Estimated by a model fitted to DFT

formula & symmetry & system & functional & result \\
\hline
θ-Al2O3 & - & nearest-neighbour pair of a single B atom replacing Al and a single Li interstitial & ML-predicted HSE06 & association energy for B_Al(+1) + Li_i(+1) → B_Al–Li_i(+2) -0.09 eV \\
polar orthorhombic HfO2 & Pca21 & nearest-neighbour configuration of one Ni atom in an interstitial position and Se substituting for O & surrogate HSE06 & binding energy at E_F = the host's own trapped hole's level -2.98 eV \\
4H-SiC & - & Mg_Si-Si_C pair & estimated HSE06 & binding energy (attraction positive) for Mg_Si(+1) + Si_C(+1) → Mg_Si–Si_C(+2) 2.65 eV \\
wurtzite GaN & - & substitutional Sc on the Ga site next to one N atom in an interstitial position & estimated HSE06 & complex binding energy with E_F at mid-gap 0.21 eV \\
zinc-blende GaAs & - & one Te atom in place of a host As atom as a nearest neighbour of Be at a site normally held by Ga & ML-HSE06 & defect-pair binding energy for Be_Ga(-1) + Te_As(+1) → Be_Ga–Te_As(0) 0.48 eV \\
silicon & - & Se replacing a Si atom paired with a Li atom at an interstitial site & estimated HSE06 & binding energy evaluated at the valence band's top -0.77 eV \\
alpha-quartz SiO2 & P3221 & Ag on Si's site next to Zn on Si's site & ML-estimated HSE06 & energy released by the reaction Ag_Si(+1) + Zn_Si(0) → Ag_Si–Zn_Si(+1) 1.88 eV \\